Compound & Space group & Case & Theory & Remark & Result \\
\hline
Ga$_{0.6875}$In$_{0.3125}$As/GaSb$_{0.4375}$As$_{0.5625}$ heterojunction, strained to InP (001) & - & - & ML-HSE06 + SOC & this method failed a lab check & conduction band offset (second layer relative to the first layer) 0.38 eV \\
TiPt8 on AlGaN2(0001) & - & - & ML-DFT (r2SCAN) & - & specific interfacial energy 0.78 J/m² \\
amorphous SiO2/HfO2 with an oxide layer of U, at 3.6×10¹⁴ cations/cm² & - & - & ML-DFT (r2SCAN) & a learned potential made the glass; this method failed a lab check; the HfO2 is largely crystalline & ΔV$_{th}$ -0.257 V \\
La$_{24.2}$Te$_{11}$Al$_{2.6}$O$_{62.2}$ glass & - & - & an ML model of a learned potential & - & density 5.50 g/cm^3 \\
Cd3Al7B12 & P31m & - & ML-DFT (r2SCAN) & - & bulk modulus B 119 GPa \\
orthorhombic BaZrO$_3$ & Pnma, #62 & (001) facet, from the bulk band edges & ML-hybrid DFT (HSE06) & - & ionisation energy 6.76 eV \\
Ti4C2As & Cmcm & - & ML-DFT (r2SCAN) & - & shear modulus of elasticity 119 GPa \\
cubic Ni$_6$TiO$_8$ & P4$_3$32, #212 & (100) facet & ML-DFT (r2SCAN) & - & ionisation energy 5.14 eV \\
In2O(O2)2 & I422 & - & ML-r²SCAN+U & - & bulk modulus B 121 GPa \\
hexagonal La$_2$Ti$_3$O$_9$ & P6$_3$/m, #176 & - & ML-DFT (r2SCAN) & - & m$_e$* 3.5 m0 \\
monoclinic BaAu(SeO$_3$)$_2$ & C2/c, #15 & - & ML-hybrid DFT (HSE06) & - & electronic contribution to the dielectric constant 3.50 \\
triclinic C$_{16}$H$_{11}$ClN$_2$OS$_2$ & P-1, #2 & (01-1) facet & ML-DFT (r2SCAN) & - & ionisation energy 5.35 eV \\
FeRh4Ga3 & P-1 & - & ML-DFT (r2SCAN) & - & intraband plasma frequency 3.29 eV \\
MnGeO3 & R-3 & - & ML-r²SCAN+U & - & m$_e$* 0.32 m0 \\
hexagonal Ru & P6$_3$/mmc, #194 & silver dissolved at low concentration & ML-DFT (r2SCAN) & - & E$_{sol}$ relative to the pure solute element 2.03 eV \\
hexagonal CaAgP (10-10) contacted by B2 TbZn (110) & - & - & ML-r²SCAN+rVV10 with HSE06 band edges & this method failed a lab check; 4f levels left out & electron barrier height -0.05 eV \\
monoclinic PdAuF$_6$ & C2/c, #15 & - & ML-r²SCAN+U & - & estimated band gap E$_g$ 0.72 eV \\
Sr5Ti2Os2PbO16 & P212121 & - & ML-DFT (r2SCAN) & - & heat of formation -2.58 eV per atom \\
film of Ir (001) on ZnTiO$_3$ (10−14) (ilmenite structure) & - & - & ML-r²SCAN+rVV10 with HSE06 band edges & - & electron barrier height 1.84 eV \\
Al5NbGa4 & P4/mmm & - & ML-DFT (r2SCAN) & - & heat of formation -0.05 eV per atom \\
tetragonal KGa$_3$As$_2$Se$_2$ & P-4m2, #115 & at a temperature of 300 K & ML-DFT (r2SCAN) & - & isotope-pure lattice thermal conductivity (LTC) 3.8 W m-1 K-1 \\
tetragonal Ti$_2$HfSe & P4/mmm, #123 & - & ML-DFT (PBEsol) & - & electrical resistivity at 300 K 32.6 μΩ·cm \\
4H-SiC/a-Ca$_{0.7}$Mg$_{0.3}$O interface & - & - & ML-r²SCAN with hybrid band edges & a learned potential made the glass; this method failed a lab check & conduction band offset (insulator relative to the semiconductor) -0.46 eV \\
Bi2SnO6 & P-1 & - & ML-DFT (r2SCAN) & - & estimated band gap E$_g$ 1.25 eV \\
cubic SnSbF$_6$ & Fm-3m, #225 & - & ML-DFT (r2SCAN) & - & estimated band gap E$_g$ 0.00 eV \\
MnCo3Al4 & I4/mmm & - & ML-r²SCAN+rVV10 & - & estimated band gap E$_g$ 0.00 eV \\
TiO2 & I41/amd & Nb on Ti's site & ML-r²SCAN with HSE06 band edges & further charges may be stable & E(+/0) - E$_{VBM}$ 3.65 eV \\
monoclinic CaBi$_2$Se$_4$ & C2/m, #12 & at a temperature of 300 K & ML-DFT (r2SCAN) & - & isotope-pure lattice thermal conductivity (LTC) 1.59 W m-1 K-1 \\
hexagonal TiVZnN & P-6m2, #187 & - & ML-DFT (r2SCAN) & - & heat of formation -0.96 eV per atom \\
Cd0.25Mg0.75S/Zn0.75Mg0.25Se0.6875Te0.3125 on GaAs(001) & - & - & ML-HSE06 + SOC & this method failed a lab check & valence band offset (first layer relative to the second layer) -1.74 eV \\
orthorhombic MgZr$_3$AlAg$_{10}$ & Amm2, #38 & - & ML-DFT (r2SCAN) & - & estimated band gap E$_g$ 0.00 eV \\
Hf$_{24.5}$Y$_{13.7}$Si$_2$O$_{32.3}$N$_{27.5}$ glass & - & - & ML-DFT (r2SCAN) & a learned potential made the glass & ε(0) 22.1 \\